Machine-learning estimates, not calculations

crystal  method  remark  work of separation [J m⁻²]
Pm-3m ScAl3(110)/P4/nmm LaCuOSe(100) interface  surrogate r²SCAN+rVV10  this method failed a lab check: work of separation  1.65
Cmcm ScSi(010)/R-3m Bi(0001) interface  surrogate r²SCAN+rVV10  -  0.92